ML estimates for known or invented materials (not simulated directly)

[ML-DFT (r2SCAN)] Ni5Ga3 on SiGe(001): interfacial energy per unit area (γ_int) = 0.60 J m⁻²
[ML-DFT (r2SCAN)] gallium nitride (000-1) with a titanium aluminum carbide 312 overlayer: interfacial energy per unit area (γ_int) = -1.98 J m⁻²